Surrogate-model predictions

At the estimated r²SCAN+rVV10 level, a film of SrGa₄(103) on CaBr₂(010) (remark: this method failed a lab check: work of separation) shows a work of separation of 0.39 J/m2.

At the estimated r²SCAN+rVV10 level, a film of Zr₂InN(0001) on TiO₂(110) (P4₂/mnm) (remark: this method failed a lab check: work of separation) shows a work of separation of 3.75 J/m2.

According to estimated r²SCAN+rVV10, a film of LaRu₂(111) on TeO₃(011̄2) (remark: this method failed a lab check: work of separation) has a work of separation of 4.88 J/m2.

According to estimated r²SCAN+rVV10, Pm-3n Cr3Si(110) on P4/mmm CoPt(101) has a work of separation of 4.55 J/m2.

At the estimated r²SCAN+rVV10 level, a film of SrHCl(001) on AlSb(100) shows a work of separation of 0.2 J/m2.

According to estimated r²SCAN+rVV10, a film of Hf₅Te₄(110) on HoTe(100) has a work of separation of 0.81 J/m2.

At the estimated r²SCAN+rVV10 level, a film of TiS₃(101̄) on KAuO₂(011) shows a work of separation of 0.48 J/m2.

At the estimated r²SCAN+rVV10 level, C2/m SrBi2O4(100) on R-3m RbLaS2(10-14) shows a work of separation of 0.37 J/m2.

At the estimated r²SCAN+rVV10 level, a film of Bi(0001) on ZrGeTe₄(010) (remark: this method failed a lab check: work of separation) shows a work of separation of 0.25 J/m2.

At the estimated r²SCAN+rVV10 level, a film of Ag(100) on Ag₂SeO₄(011) (remark: this method failed a lab check: work of separation) shows a work of separation of 1.22 J/m2.

According to estimated r²SCAN+rVV10, a film of TiAl₃(101) on ZrGe₂(010) has a work of separation of 3.01 J/m2.

According to estimated r²SCAN+rVV10, a film of NbB₂(101̄1) on IrO₂(100) has a work of separation of 3.88 J/m2.

At the estimated r²SCAN+rVV10 level, a film of V₃Ge(100) on TmAu(100) shows a work of separation of 3.1 J/m2.

According to estimated r²SCAN+rVV10, Fm-3m MnS(100) on P21/c LaTaO4(001) has a work of separation of 0.96 J/m2.

At the estimated r²SCAN+rVV10 level, P42/n Zr3Ge(100) on P-43m Cu3NbSe4(100) (remark: this method failed a lab check: work of separation) shows a work of separation of 2.06 J/m2.

According to estimated r²SCAN+rVV10, a film of NaF(100) on RbTbSe₂(0001) has a work of separation of 0.15 J/m2.

At the estimated r²SCAN+rVV10 level, a film of MgTe(101̄0) on CuCl(111)A shows a work of separation of 0.58 J/m2.

At the estimated r²SCAN+rVV10 level, a film of Au(100) on Nb₃Sn(100) shows a work of separation of 3.46 J/m2.

According to estimated r²SCAN+rVV10, a film of TaN(101̄0) (P6̄m2) on YAlO₃(100) (remark: this method failed a lab check: work of separation) has a work of separation of 1.39 J/m2.

According to estimated r²SCAN+rVV10, a film of Zr₅Si₃(101̄1) on Ba₃V₂O₈(011̄2) (remark: this method failed a lab check: work of separation) has a work of separation of 1.39 J/m2.

At the estimated r²SCAN+rVV10 level, Fd-3m PrPt2(110) on F-43m ZnSe(110) (remark: this method failed a lab check: work of separation) shows a work of separation of 1.56 J/m2.

According to estimated r²SCAN+rVV10, a film of Ir(100) on ZnIn₂Te₄(100) (remark: this method failed a lab check: work of separation) has a work of separation of 2.6 J/m2.

According to estimated r²SCAN+rVV10, a film of Y₂BiO₂(101) on Ti₂GaN(0001) has a work of separation of 2.33 J/m2.

At the estimated r²SCAN+rVV10 level, Pm-3m ZrIr3(111) on P21/c MoO2(100) shows a work of separation of 2.62 J/m2.